* (20-1)-oriented YNb3O6 surface (space group P-1): ML-RPBE DFT (RPBE) adsorption energy for H* -0.08 eV
* (001)-oriented Zn3Bi2Se2 surface (space group C2/m): ML-RPBE RPBE adsorption energy of OH 0.27 eV
* (10-11)-oriented In3Ir2 surface (space group R-3): ML-r2SCAN r²SCAN adsorption energy of O 0.52 eV
* (11-20)-oriented Nb2FeCoAs2S8 surface (space group P3m1): ML-RPBE DFT (RPBE) adsorption energy for N* 0.61 eV
* (131)-oriented Mn3In surface (space group Cmmm): an ML model of the study of adsorption in HSE06+D4 (starting from r2SCAN+rVV10's structures) O adsorption energy (HSE06+D4) -1.23 eV
* Rh4Pt (space group R-3m), (0001) surface: ML-RPBE RPBE adsorption energy of OH 0.71 eV
* (60-1)-oriented Sr7Ga4Ge4 surface (space group C2/m): an ML model of the study of adsorption in HSE06+D4 (starting from r2SCAN's structures) H adsorption energy (HSE06+D4) -0.62 eV
* (0001)-oriented LiMgAlZn3 surface (space group P3m1): an ML model of the study of adsorption in HSE06 (starting from r2SCAN's structures) energy of adsorption of OH from the Heyd–Scuseria–Ernzerhof (HSE06) functional -1.14 eV
* (001)-oriented C16H13ClO2 surface (space group P21): an ML model of the study of adsorption in HSE06 (starting from r2SCAN's structures) hybrid-DFT (HSE06) adsorption energy for *H 0.43 eV
* (100)-oriented TmTa5CoGe2 surface (space group C2/m): ML-r2SCAN r²SCAN adsorption energy of H -1.19 eV
* CdSe (space group P-43n), (211) surface: an ML model of the study of adsorption in HSE06+D4 (starting from r2SCAN's structures) H adsorption energy (HSE06+D4) 1.12 eV
* (11-20)-oriented Rh3Au2 surface (space group P-6m2): an ML model of the study of adsorption in HSE06 (starting from r2SCAN's structures) hybrid-DFT (HSE06) adsorption energy for *H -0.72 eV
* (110)-oriented AlReO4 surface (space group I41md): ML-RPBE DFT (RPBE) adsorption energy for O* 0.42 eV
* (51-2)-oriented Al2CdSiTe3S surface (space group Cm): ML-RPBE DFT (RPBE) adsorption energy for N* 0.20 eV
* (001)-oriented Mn4Co5 surface (space group I4/mmm): ML-RPBE DFT (RPBE) adsorption energy for H* -0.41 eV
* (001)-oriented W3Al2Ge4 surface (space group C2): ML-RPBE RPBE adsorption energy of H2O -0.51 eV
* (11-1)-oriented Y3Zr9Ga12C4 surface (space group C2): ML-r2SCAN r²SCAN adsorption energy of H -1.00 eV
* (001)-oriented LaZr4N5 surface (space group I4/m): an ML model of the study of adsorption in HSE06 (starting from r2SCAN+rVV10's structures) hybrid-DFT (HSE06) adsorption energy for *S -1.84 eV
* (0001)-oriented Zn3Pt surface (space group P63/mmc): ML-RPBE DFT (RPBE) adsorption energy for N* 1.40 eV
* (106)-oriented Li2YMnSe4 surface (space group P2/m): ML-RPBE DFT (RPBE) adsorption energy for O* 1.08 eV
* (131)-oriented NbRuB3 surface (space group Cmcm): an ML model of the study of adsorption in HSE06 (starting from r2SCAN's structures) energy of adsorption of CO from the Heyd–Scuseria–Ernzerhof (HSE06) functional -1.61 eV
* (010)-oriented Al2Te3 surface (space group Cc): an ML model of the study of adsorption in HSE06+D4 (starting from r2SCAN+rVV10's structures) S adsorption energy (HSE06+D4) -0.28 eV
* (130)-oriented LuZr4N6 surface (space group Cmcm): an ML model of the study of adsorption in HSE06+D4 (starting from r2SCAN's structures) ΔE_ads(CO) at the HSE06-D4 level -1.66 eV
* (10-10)-oriented LaAlSi2 surface (space group P3m1): ML-RPBE DFT (RPBE) adsorption energy for H* -0.23 eV